A fitted model's guesses for real and hypothetical materials (not first-principles results).

ZnSb<sub>4</sub>Se<sub>7</sub> in P-3m1 / ML-r2SCAN+rVV10 / minimum lattice thermal conductivity: 0.456 W/(m K)
Ir(TeO<sub>3</sub>)Br in Pnma / ML-r2SCAN+rVV10 shifted to the HSE06 gap / predicted blueshift of the absorption onset from the bandgap: 0.182 eV
LaRh<sub>2</sub>GeN in Cmcm / ML-r2SCAN / maximum plasma energy ħω_p: 3.48 eV
ScTa<sub>4</sub>Co<sub>5</sub>P<sub>3</sub> in R-3m / ML-r2SCAN / imaginary dielectric function ε<sub>2</sub> (interband only) at 5 eV: 11.1
Li2MoO3 in C2/c / ML-r2SCAN shifted to the HSE06 gap / predicted blueshift of the absorption onset from the bandgap: 0.164 eV
RbAuCoSe<sub>3</sub> in Cmcm / ML-r2SCAN+U shifted to the HSE06 gap / absorption threshold for vertical transitions at α = 10 μm⁻¹: 1.53 eV
Tb<sub>2</sub>Co<sub>2</sub>Br in P6<sub>3</sub>/mmc / ML-r2SCAN / dip reflectivity R<sub>dip</sub>: 39.4 %
ordered Mg<sub>0.125</sub>Zn<sub>0.875</sub>O in Cm, Rh incorporated on the O sublattice, defect formation energy minimized over growth conditions / ML-r2SCAN with HSE06 band edges (remark: further charges may be stable) / defect formation energy at the valence band maximum (q = 0): 2.91 eV